Q: What does ML-DFT-r2SCAN give for Co5Pd3 in Cmmm?
A: The estimated band-gap energy is 0.00 eV.

Task: estimate the ML-DFT-r2SCAN result for Pt2In2Mn in P-62m, No. 189.
Answer: B_0 127 GPa

Task: estimate the ML-DFT-r2SCAN result for DyZnAsO in C2/c (remark: 4f levels left out).
Answer: estimated band-gap energy 1.41 eV

Q: What does ML-DFT-r2SCAN give for Zr2TaBe4Nb2Os in P6/mmm, No. 191?
A: The formation energy from the elements is -0.22 eV/atom.